Neural-network predictions for real and hypothetical materials:

1. Cu2MgRh3Ge3 (R-3m): ML-r2SCAN minimum plasma frequency 4.36 eV
2. NbVAl2 (P4/mmm): ML-r2SCAN minimum plasma frequency 3.57 eV
3. In₂Ga₂Mg₂Ca (No. 115): ML-r2SCAN minimum plasma frequency 2.96 eV
4. Sc12InSn3Se21 (P-3m1): ML-r2SCAN+rVV10 minimum plasma frequency 0.35 eV
5. Bi₂FeNb₃O₁₀ (No. 111): ML-r2SCAN minimum plasma frequency 0.58 eV
6. Pd₃RhBa₄ (No. 123): ML-r2SCAN minimum plasma frequency 2.20 eV
7. Ho2GaPt6Au3 (P3m1): ML-r2SCAN minimum plasma frequency 2.93 eV
8. In₃Zn₂PtSc₃ (No. 36): ML-r2SCAN minimum plasma frequency 2.11 eV
9. ordered PdSn₀.₅Ge₀.₅ (No. 57): ML-r2SCAN minimum plasma frequency 5.10 eV
10. Ga₄Zn₃Sr₂Ge (No. 115): ML-r2SCAN minimum plasma frequency 2.62 eV
11. Zr₂MgN₂ (No. 71): ML-r2SCAN minimum plasma frequency 3.28 eV
12. ZnRh₅Ni₂Y₂ (No. 127): ML-r2SCAN minimum plasma frequency 2.69 eV
13. Sn₈AgMg₂ (No. 123): ML-r2SCAN minimum plasma frequency 6.45 eV
14. Ga₄AlAu₃Ba₂ (No. 115): ML-r2SCAN minimum plasma frequency 3.13 eV
15. Y4AlSi3 (P4/mmm): ML-r2SCAN minimum plasma frequency 1.99 eV
16. CuPd₆Ca₂P (No. 166): ML-r2SCAN minimum plasma frequency 2.27 eV
17. Sn₂PdHf₂ (No. 47): ML-r2SCAN minimum plasma frequency 2.64 eV
18. Co₄LaSrAs₄ (No. 123): ML-r2SCAN minimum plasma frequency 2.81 eV
19. SrFePdP2 (I-4m2): ML-r2SCAN minimum plasma frequency 1.74 eV
20. Pd₄NiIn₂Zn (No. 193): ML-r2SCAN minimum plasma frequency 3.86 eV
21. CsTi2Nb3C12 (Imm2): ML-r2SCAN minimum plasma frequency 0.89 eV
22. Mn₃V₂Ti₃ (No. 71): ML-r2SCAN minimum plasma frequency 3.10 eV
23. In₉Cu₄Sc₁₁ (No. 65): ML-r2SCAN minimum plasma frequency 1.66 eV
24. Y3Pd2Pt4 (C2/m): ML-r2SCAN minimum plasma frequency 2.98 eV
25. CaLaTiO (P4/nmm): ML-r2SCAN+rVV10 minimum plasma frequency 1.08 eV
26. SnMoTiC (No. 164): ML-r2SCAN minimum plasma frequency 2.32 eV
27. Zn₁₅Y₃Ca₁₂K (No. 123): ML-r2SCAN minimum plasma frequency 3.15 eV
28. Ru₉Fe₅Ga₃VMg₂ (No. 139): ML-r2SCAN minimum plasma frequency 2.07 eV
29. GaAgBaGe₂ (No. 119): ML-r2SCAN minimum plasma frequency 2.61 eV
30. Ca5Y2Zn6Ni (Immm): ML-r2SCAN minimum plasma frequency 2.18 eV
31. Al₂Ca₅N₄ (No. 151): ML-r2SCAN minimum plasma frequency 0.51 eV
32. CaPr₃AlAs₄Pd₄Au (No. 47): ML-r2SCAN minimum plasma frequency 1.38 eV